Estimated by a model fitted to DFT

1. Si3N4, C_N bound to a nearest-neighbour N vacancy in the 0 charge state, β-phase: ML-predicted HSE06 energy barrier for diffusion (excluding formation) 5.06 eV
2. BAs, Nb on interstitial sites carrying total charge +2, zinc-blende: ML-predicted r2SCAN migration barrier 2.8 eV